Approximate values from a learned model for real and hypothetical materials (not simulated directly).

crystal  symmetry  theory  B/G
Pd2HfRu3  Pmmm, No. 47  ML-r2SCAN meta-GGA  2.23
CrRh2Pt8  I4/mmm, No. 139  ML-r2SCAN meta-GGA  2.67
ScRu2Ge2  I4/mmm, No. 139  ML-r2SCAN meta-GGA  2.90
Ca2NbFe9  Pm-3n, No. 223  ML-r2SCAN meta-GGA  2.25
Ta6MoN7  P3_1, No. 144  ML-r2SCAN meta-GGA  1.55
Co3Cr2  C2/m, No. 12  ML-r2SCAN meta-GGA  1.59
K3Gd(PO4)2  P2_1/m, No. 11  ML-r2SCAN meta-GGA  1.84
C20H18Cl4N4O2  P-1, No. 2  ML-r2SCAN+rVV10  2.18
Sc6Cu3SbS2F4  P4/nmm, No. 129  ML-r2SCAN meta-GGA  2.23
YSiBO5  P3_121, No. 152  ML-r2SCAN meta-GGA  2.08
SrY3Zn13Ge2RuPt2  R-3m, No. 166  ML-r2SCAN meta-GGA  2.24
CaLaZn5Ga2  P4/mmm  ML-r2SCAN meta-GGA  1.63